At the ML-HSE06+SOC level, the In0.4375Al0.5625As/In0.75Al0.25As0.9375Sb0.0625 heterojunction, strained to GaSb (001) shows an estimated first layer's gap of 0.99 eV.

At the ML-HSE06+SOC level, the Al0.625Ga0.375As/Al0.1875Ga0.8125As0.3125P0.6875 heterojunction, strained to AlP (001) shows an estimated first layer's gap of 1.59 eV.

According to ML-HSE06+SOC, the In0.25Al0.0625Ga0.6875As/ZnSe0.6875Te0.3125 heterojunction, strained to In0.375Al0.625As (001) has an estimated first layer's gap of 0.86 eV.

At the ML-HSE06+SOC level, the Si0.21875Ge0.78125/Si0.96875Sn0.03125 heterojunction, strained to InP (001) shows an estimated first layer's gap of 0.414 eV.